Rough figures, taken from calculations and perturbed at random

{"compound": "MgO (magnesium monoxide)", "system": "complex of Ga replacing Mg and an O vacancy (Ga_{Mg}–V_{O})", "method": "approximate HSE", "transition level ε(3+/2+) measured from the VBM [eV]": 2.01}
{"compound": "ordered Hf₀.₅Zr₀.₅O₂", "space_group": "Pc", "system": "complex of Al replacing Zr and Sc replacing Hf (Al_{Zr}–Sc_{Hf}), an ordered alloy", "method": "approximate HSE", "remark": "Al_Zr–Sc_Hf(+2) can rearrange into a lower defect; the host may rearrange around Al_Zr–Sc_Hf(+2); Al_Zr–Sc_Hf can rearrange into a lower defect; the host may rearrange around Al_Zr(+1); the host may rearrange around Sc_Hf(+1)", "binding energy of the complex (Fermi level at the host's own trapped hole's level, positive means attraction) [eV]": 0.88}
{"compound": "InGaZnO₄ (indium gallium zinc oxide)", "space_group": "P2/m", "system": "complex of N replacing O and a Ga vacancy (N_{O}–V_{Ga}), an ordered alloy", "method": "approximate HSE", "remark": "the host may rearrange around N_O–v_Ga(0)", "transition level ε(0/3−) measured from the VBM [eV]": 3.08}
{"compound": "GaAs (gallium monoarsenide)", "system": "V_{As}-mediated N_{As} diffusion, -1 charge state", "method": "approximate r²SCAN", "remark": "The lowest form's or the saddle's largest moves, in the smaller cell and then in HSE06, add up to over 0.8 Å, so HSE06's value is less sure", "migration barrier in all three dimensions [eV]": 2.29}
{"compound": "cuprite (red copper oxide)", "system": "complex of a Cu vacancy and the H interstitial (V_{Cu}–Hᵢ)", "method": "approximate HSE", "binding energy of the complex ((V_{Cu}-Hᵢ)⁰ from V_{Cu}⁻ + Hᵢ⁺, positive means attraction) [eV]": 2.28}
{"compound": "GaN (gallium mononitride)", "system": "complex of P replacing N and S replacing N (P_{N}–S_{N})", "method": "approximate HSE", "binding energy of the complex ((P_{N}-S_{N})⁺ from P_{N}⁰ + S_{N}⁺, positive means attraction) [eV]": 0.08}
{"compound": "CuAu-I ordered In₀.₅Ga₀.₅As", "system": "complex of S replacing As and S replacing As (S_{As}–S_{As}), an ordered alloy", "method": "approximate HSE", "binding energy of the complex (neutral defects, positive means attraction) [eV]": -0.11}
{"compound": "4H-carborundum", "system": "complex of P replacing C and a C vacancy (P_{C}–V_{C})", "method": "approximate HSE", "binding energy of the complex ((P_{C}-V_{C})²⁺ from P_{C}⁺ + V_{C}⁺, positive means attraction) [eV]": 0.16}
{"compound": "ZnSe (zinc monoselenide)", "system": "interstitial W diffusion, +1 charge state, unpaired electrons: 1", "method": "approximate r²SCAN", "remark": "The search reached its limit of time before it had tried every likely hop, so a lower path is likelier than usual; If the spin changes on the way, to 3 unpaired electrons, the barrier in r2SCAN could be as low as 0.72 eV", "migration barrier in all three dimensions [eV]": 1.21}
{"compound": "monoclinic hafnium(IV) oxide", "system": "complex of Ba replacing Hf and N replacing O (Ba_{Hf}–N_{O})", "method": "approximate HSE", "binding energy of the complex ((Ba_{Hf}-N_{O})⁻ from Ba_{Hf}²⁻ + N_{O}⁺, positive means attraction) [eV]": 2.39}
{"compound": "alpha-Al2O3", "space_group": "R-3c", "system": "La on Al's site next to interstitial Cu", "method": "approximate HSE", "remark": "La_Al–Cu_i(+2) is lower with its parts further apart", "transition level ε(3+/2+) measured from the VBM [eV]": 1.68}
{"compound": "m-zirconium(IV) oxide", "system": "complex of Al replacing Zr and Ca replacing Zr (Al_{Zr}–Ca_{Zr})", "method": "approximate HSE", "remark": "the host may rearrange around Al_Zr–Ca_Zr(0); the host may rearrange around Ca_Zr(0)", "binding energy of the complex ((Al_{Zr}-Ca_{Zr})⁰ from Al_{Zr}⁰ + Ca_{Zr}⁰, positive means attraction) [eV]": 1.17}
{"compound": "ordered Si₀.₅Ge₀.₅", "space_group": "F4̄3m", "system": "interstitial Ru diffusion, ordered zinc-blende, neutral, unpaired electrons: 2", "method": "approximate HSE", "remark": "The search reached its limit of time before it had tried every likely hop, so a lower path is likelier than usual", "migration barrier in all three dimensions [eV]": 1.26}
{"compound": "cubic Y2O3", "space_group": "Ia-3", "system": "Ge on Y's site next to Hf on Y's site", "method": "approximate HSE", "transition level ε(−/2−) measured from the VBM [eV]": 4.88}
{"compound": "BN (boron nitride)", "space_group": "F4̄3m", "system": "interstitial Zn diffusion, zinc-blende, +2 charge state", "method": "approximate HSE", "migration barrier in all three dimensions [eV]": 1.59}
{"compound": "bixbyite In2O3", "space_group": "Ia-3", "system": "Ga on In's site next to N on O's site", "method": "approximate HSE", "transition level ε(0/−) measured down from the CBM [eV]": 0.69}